Surrogate-model predictions for known or invented materials (not calculations):

At the ML-r²SCAN+rVV10 level, Cd2KCs3Br8 in P-3m1 shows a hole effective mass m_h* of 3.9 m₀.
According to ML-r2SCAN, Y3AlGa2Bi6Se12S6 in Pnnm has a hole effective mass m_h* of 1.36 m₀.
According to ML-r²SCAN+rVV10, CuCdO2 in I-42d has a hole effective mass m_h* of 1.94 m₀.
At the ML-r2SCAN level, Fr6AcAtO4 in P3m1 shows a hole effective mass m_h* of 3.01 m₀.
At the ML-r²SCAN+rVV10 level, BiBeCsF4 in P21/m shows a hole effective mass m_h* of 0.87 m₀.
According to ML-r2SCAN, CaTiTeO6 in P21 has a hole effective mass m_h* of 7.3 m₀.
At the ML-r²SCAN+U level, LiNiBO3 in C2/c shows a hole effective mass m_h* of 4.6 m₀.
According to ML-r2SCAN, Hf15Mg16PbN32 in P-4m2 has a hole effective mass m_h* of 0.76 m₀.
According to ML-r²SCAN+rVV10, Sr4CuInS6 in Cm has a hole effective mass m_h* of 2.12 m₀.
According to ML-HSE06 with spin-orbit coupling where it matters, averaged at 300 K, over all directions, Hg3Al4SrSe10 in R3 has an average hole effective mass (HSE06) of 1.77 m₀.
According to ML-r²SCAN+rVV10, Bi2Ni2S5 in P-3 has a hole effective mass m_h* of 1.10 m₀.
At the ML-r²SCAN+rVV10 level, C12H10F2N6O8 in P-1 shows a hole effective mass m_h* of 11.3 m₀.
According to ML-r²SCAN+rVV10, CdHgAsF in Pmma has a hole effective mass m_h* of 0.43 m₀.
According to ML-r2SCAN, TaBi7Si8O28 in P1 has a hole effective mass m_h* of 10.2 m₀.
According to ML-r²SCAN+U, Mn4Sb2O9 in Pbcn has a hole effective mass m_h* of 6.1 m₀.
At the ML-r2SCAN level, Hf2Sr5N6 in P-1 shows a hole effective mass m_h* of 4.4 m₀.
According to ML-r²SCAN+rVV10, CdH27C30NO10 in C2/c has a hole effective mass m_h* of 10.4 m₀.
At the ML-r²SCAN+U level, NaMnVCl6 in P-31c shows a hole effective mass m_h* of 6.1 m₀.
According to ML-r²SCAN+rVV10, InGeSiP in Pmn21 has a hole effective mass m_h* of 0.315 m₀.
At the ML-HSE06 with spin-orbit coupling where it matters, averaged at 300 K, over all directions level, Tl6TeSe2S12 in P21212 shows an average hole effective mass (HSE06) of 1.41 m₀.
According to ML-r2SCAN, KIn3Cr2O14H6 in R-3m has a hole effective mass m_h* of 2.70 m₀.
According to ML-r2SCAN, Ga2U3Li2O15 in I41/amd has a hole effective mass m_h* of 5.1 m₀.
According to ML-r2SCAN, Zr2ON2 in Cc has a hole effective mass m_h* of 1.84 m₀.
According to ML-r²SCAN+rVV10, ThCaP2 in R-3m has a hole effective mass m_h* of 0.73 m₀.